Machine-learning estimates for real and hypothetical materials (not first-principles results)

ML-r2SCAN run on amorphous Ni85Al15 (remark: a learned potential made the glass) finished: average bond distance = 2.49 Å